These calculated values have been blurred a little, so none is exact

A La_Hf-v_O pair in hafnium oxide (HfO2) [Pca21] was studied in approximate DFT-HSE06, where its binding energy (positive if they attract) (La_Hf(0) + v_O(+2) → La_Hf–v_O(+2)) equals 0.86 eV.
Within approximate DFT-HSE06, C on O's site next to La on Hf's site in HfZrO4 [Pc] (an ordered alloy) is found to have a binding energy (positive if they attract) (C_O(+2) + La_Hf(-1) → C_O–La_Hf(+1)) of 1.23 eV.
Within approximate DFT-HSE06, Nb on Sn's site next to Zn on Sn's site in rutile SnO2 [P42/mnm] is found to have a binding energy (positive if they attract) (between neutral defects) of 3.08 eV.
A P_Si-v_O pair in α-quartz SiO2 was studied in approximate DFT-HSE06 (remark: P_Si–v_O(+3) may not be converged; the host may rearrange around P_Si–v_O(+2)), where its transition level above valence band (+3/+2) equals 1.23 eV.
Aluminum-vacancy-assisted migration of aluminum-site zirconium in corundum Al2O3 (2- charge state) was studied in approximate DFT-HSE06, where its migration barrier (in all three dimensions) equals 2.39 eV.
Zn on Ga's site next to a vacancy of Ga in InGaZnO4 [P2/m] (an ordered alloy) was studied in approximate DFT-HSE06 (remark: v_Ga(-2) can rearrange into a lower defect; v_Ga can rearrange into a lower defect), where its binding energy (positive if they attract) (Zn_Ga(-1) + v_Ga(-2) → Zn_Ga–v_Ga(-3)) equals 0.01 eV.
A Ga_Ge-F_i pair in Ge was studied in approximate DFT-HSE06, where its transition level below conduction band (0/-2) equals 0.45 eV.
A La_Zr-v_O pair in ZrSiO4 [I41/amd] was studied in approximate DFT-HSE06, where its transition level below conduction band (+1/-1) equals 2.91 eV.
Te on As's site next to a vacancy of Al in zinc-blende AlAs [F-43m] was studied in approximate DFT-HSE06 (remark: v_Al can rearrange into a lower defect), where its binding energy (positive if they attract) (between neutral defects) equals 2.38 eV.
Al on Ti's site next to F on O's site in rutile TiO2 [P42/mnm] was studied in approximate DFT-HSE06 (remark: sensitive to the host's soft mode), where its binding energy (positive if they attract) (Al_Ti(-1) + F_O(0) → Al_Ti–F_O(-1)) equals 0.12 eV.
A Sr_La-v_O pair in A-type La2O3 was studied in approximate DFT-HSE06 (remark: the host may rearrange around Sr_La(+1)), where its binding energy (positive if they attract) (Fermi level at the host's own trapped hole's level) equals 0.38 eV.
Within approximate DFT-HSE06, gallium hopping between interstitial positions in garnet Y3Al5O12 (3+ charge state) is found to have a migration barrier (in all three dimensions) of 1.14 eV.
A Mg_Cu-Zn_Cu pair in cuprite Cu2O was studied in approximate DFT-HSE06 (remark: the host may rearrange around Mg_Cu–Zn_Cu(+1)), where its transition level above valence band (+2/+1) equals 0.5 eV.
A Te_Sb-v_Ga pair in gallium antimonide (GaSb) was studied in approximate DFT-HSE06, where its binding energy (positive if they attract) (Fermi level at the valence band's top) equals 0.91 eV.
Within approximate DFT-HSE06, an Au_Si-Ge_Si pair in Si is found to have a binding energy (positive if they attract) (between neutral defects) of -0.24 eV.
A Ca_Ga-Zn_Ga pair in gallium nitride (GaN) was studied in approximate DFT-HSE06, where its binding energy (positive if they attract) (Ca_Ga(0) + Zn_Ga(-1) → Ca_Ga–Zn_Ga(-1)) equals 0.5 eV.
The complex formed by a substitutional vanadium impurity at the silicon site and hydrogen in an interstitial position in 4H-SiC [P63mc] was studied in approximate DFT-HSE06, where its binding energy (positive if they attract) (Fermi level at the conduction band's bottom) equals 0.11 eV.
Within approximate DFT-HSE06, P_Si in Si2N2O [Cmc21] is found to have a transition level below conduction band (+1/-1) of 1.26 eV.
A Be_B-C_N pair in BN [F-43m] was studied in approximate DFT-HSE06, where its binding energy (positive if they attract) (Be_B(-1) + C_N(0) → Be_B–C_N(-1)) equals 0.8 eV.
Within approximate DFT-HSE06, a Ga_Al-Zr_Al pair in aluminum nitride (AlN) is found to have a transition level above valence band (0/-1) of 5.02 eV.
N migration by the interstitial mechanism in GaP [F-43m] (zinc-blende, charge -1) was studied in approximate DFT-r2SCAN, where its migration barrier (in all three dimensions) equals 2.08 eV.
A F_O-P_Si pair in HfSiO4 [I41/amd] was studied in approximate DFT-HSE06, where its binding energy (positive if they attract) (F_O(+1) + P_Si(+1) → F_O–P_Si(+2)) equals -1.05 eV.
A Mg_Si-Ti_Si pair in β-Si3N4 was studied in approximate DFT-HSE06, where its transition level above valence band (0/-1) equals 0.79 eV.
Within approximate DFT-HSE06, a F_O-H_i pair in zinc oxide (ZnO) (remark: F_O–H_i(+2) is lower with its parts further apart) is found to have a transition level above valence band (+2/0) of 2.75 eV.